Estimates from a network trained on simulations for real and hypothetical materials:

[ML-r2SCAN+rVV10 with HSE06 band edges] PbTi₃O₇(101)/Mg₂Sn(111): band offset VBM(PbTi₃O₇) − VBM(Mg₂Sn) = -3.16 eV
[ML-r2SCAN+rVV10 with HSE06 band edges] MgO(100)/Cu₂O(111): band offset VBM(MgO) − VBM(Cu₂O) = -1.95 eV
[ML-r2SCAN+rVV10 with HSE06 band edges] RbO(011)/HgCdTe₂(001) [zincblende (100)]: band offset VBM(RbO) − VBM(HgCdTe₂) = 0.16 eV
[ML-r2SCAN+rVV10 with HSE06 band edges] F-43m BeS(110) on P63mc BeO(11-20): band offset VBM(BeS) − VBM(BeO) = 2.49 eV
[ML-r2SCAN+rVV10 with HSE06 band edges] R-3m RbSmSe2(10-11) on Fm-3m RbBr(110) (remark: 4f levels left out): band offset VBM(RbSmSe₂) − VBM(RbBr) = 1.90 eV
[ML-r2SCAN+rVV10 with HSE06 band edges] ZnSnAs₂(100)/trigonal SiO₂(101̄1), fit 2: band offset VBM(ZnSnAs₂) − VBM(SiO₂) = 4.00 eV
[ML-r2SCAN+rVV10 with HSE06 band edges] Nd₂S₃(100)/Pb₂ZrTiO₆(110) [perovskite (100)] (remark: 4f levels left out): band offset VBM(Nd₂S₃) − VBM(Pb₂ZrTiO₆) = 0.83 eV
[ML-r2SCAN+rVV10 with HSE06 band edges] C2/m As2Te3(100) on P-3m1 CaZn2As2(0001): band offset VBM(As₂Te₃) − VBM(CaZn₂As₂) = -0.70 eV